Calculated results with some random noise added

[approximate HSE06] In2O3 (Ia-3), C on interstitial sites in the +4 charge state, bixbyite: activation energy for migration (in all three dimensions) = 1.74 eV
[approximate HSE06] MgO (Fm-3m), Cl on interstitial sites in the -1 charge state, rock-salt: migration barrier (in all three dimensions) = 1.05 eV
[approximate r2SCAN] diamond, Ni(i)(0): long-range migration barrier (in all three dimensions) = 0.49 eV
[approximate r2SCAN] GaAs (F-43m), interstitially diffusing B with charge +1, zinc-blende: activation energy for migration (in all three dimensions) = 0.35 eV